# Output of a DFT surrogate for possibly hypothetical materials (not calculations)

formula & space group & system & theory & remark & result \\
\hline
ZrLaSiOx glass (Zr:La:Si = 70:17:13) & - & - & ML-r2SCAN+rVV10 & a learned potential made the glass & Young's modulus 117 GPa \\
orthorhombic PbDy2Te4 & Pnma & - & ML-DD-RSH-CAM with spin-orbit coupling & 4f levels left out & predicted band gap 1.41 eV \\
tetragonal magnesium boron nitride & P4/mmm & substitutional Pd impurity at the B site (PdB) & an ML model of the study of a defect (r2SCAN, against HSE06's band edges) & further charges may be stable & defect's formation energy in mid-gap, under the growth that favours it 3.37 eV \\
orthorhombic Mn2PH26Pb20O17 & Pmm2 & (010) facet, from the bulk band edges & ML-r2SCAN+rVV10 & - & ionization energy 4.20 eV \\